# Properties predicted by machine learning

B2Zr (P6/mmm), B hopping between interstitial positions, path: the easiest | ML-r2SCAN on a learned potential's paths | activation energy for migration 0.5 eV
O12TeY6 (R-3), Y vacancy (V_{Y}) diffusion, ion charge: 3, path: the easiest | ML-r2SCAN on a learned potential's paths | activation energy for migration 2.8 eV
Ba2NiO2Se2Zn (P3m1), Ni vacancy (V_{Ni}) diffusion, path: the easiest | ML-r2SCAN on a learned potential's paths | activation energy for migration 1.3 eV
ordered CdTe1.5Se0.5 (P4/n), Cd hopping between interstitial positions, ion charge: 1, path: the easiest | ML-r2SCAN on a learned potential's paths | activation energy for migration 0.4 eV